Estimated by a model fitted to DFT

formula, method, remark, work of separation [J/m²]
Pb(001) coating on B-terminated aluminium diboride-type AlB₂(0001), ML-r2SCAN+rVV10, "this method has passed no lab check, and failed one on pairs that react", 1.25
wolframite-type InNbO₄(110)/cubic BeSe(110), ML-r2SCAN+rVV10, -, 1.55
D0a Cu₃Al(100)/β-Co(100), ML-r2SCAN+rVV10, -, 3.66
trigonal CaZn₂P₂(0001)/cubic CuBr(111)A, ML-r2SCAN+rVV10, -, 0.9
orthorhombic RbO(001)/half-Heusler LiAlSi(110), ML-r2SCAN+rVV10, -, 0.29
tetragonal Hf₂Si(211)/tetragonal CuAu(110), ML-r2SCAN+rVV10, -, 3.69
monoclinic HfSe₃(001)/palmierite-type Sr₃V₂O₈(011̄2), ML-r2SCAN+rVV10, -, 0.31
hexagonal La(0001)/body-centered cubic Mo(100), ML-r2SCAN+rVV10, -, 3.36
I4/mcm CoSn2(110) on P-3m1 La2O2S(0001), ML-r2SCAN+rVV10, this method failed a lab check: work of separation, 0.64
hexagonal MoP(0001)/hexagonal Ti(0001), ML-r2SCAN+rVV10, -, 5.38
Pm-3m CoAl(110) on F-43m ZnS(110), ML-r2SCAN+rVV10, this method failed a lab check: work of separation, 1.31
B2 LiTl(110)/monoclinic MgV₂O₆(001), ML-r2SCAN+rVV10, this method failed a lab check: work of separation, 0.85
P4mm BaTiO3(110) on Pbcm CaNb2O4(100), ML-r2SCAN+rVV10, -, 1.14
tetragonal TiH₂(101)/rhombohedral Al₂O₃(0001), ML-r2SCAN+rVV10, this method failed a lab check: work of separation, 0.79
orthorhombic SrCaSn(100)/trigonal La₂O₂S(0001), ML-r2SCAN+rVV10, -, 0.66
orthorhombic ZrSi(001)/orthorhombic BaI₂(101), ML-r2SCAN+rVV10, this method failed a lab check: work of separation, 0.64
Pm-3n Nb3Au(110) on Fm-3m Cu(110), ML-r2SCAN+rVV10, -, 4.43
SiC(100) [F4̄3m]/orthorhombic RbO(001), ML-r2SCAN+rVV10, -, 0.29
tetragonal Ta₃B₂(110)/hexagonal Nb₃Te₄(101̄0), ML-r2SCAN+rVV10, -, 2.47
cubic TaIr₃(100)/cubic CsF(100), ML-r2SCAN+rVV10, this method failed a lab check: work of separation, 0.68
cubic Ba₂MgWO₆(111)/orthorhombic SiSe₂(100), ML-r2SCAN+rVV10, -, 0.34
monoclinic NbSb₂(201̄)/cubic LuRh₂(100), ML-r2SCAN+rVV10, -, 2.67
tetragonal Co₂B(101)/hexagonal Sm(0001), ML-r2SCAN+rVV10, -, 3.65
Sn(100) on N-ended Ti3AlN(001) (antiperovskite structure), ML-r2SCAN+rVV10, "this method has passed no lab check, and failed one on pairs that react", 2.01
Cmc21 WP2(010) on P42/mnm TiO2(110), ML-r2SCAN+rVV10, this method failed a lab check: work of separation, 0.52
orthorhombic La₃TaO₇(110)/trigonal MgBr₂(0001), ML-r2SCAN+rVV10, -, 0.29
Zn(0001) coating on Y-terminated aluminium diboride-type YB₂(0001), ML-r2SCAN+rVV10, "this method has passed no lab check, and failed one on pairs that react", 1.98
orthorhombic YGe₃(001)/hexagonal YGa₂(0001), ML-r2SCAN+rVV10, -, 2.85
cubic Si(110)/rhombohedral RbNdO₂(101̄4), ML-r2SCAN+rVV10, -, 0.91
tetragonal Ti₃Ge(110)/cubic TbHg(111), ML-r2SCAN+rVV10, -, 2.67
CuPd(110) coating on rutile-type RuO₂(110), ML-r2SCAN+rVV10, "this method has passed no lab check, and failed one on pairs that react", 1.79
cubic V₃Si(110)/tetragonal PbTiO₃(100), ML-r2SCAN+rVV10, this method failed a lab check: work of separation, 3.29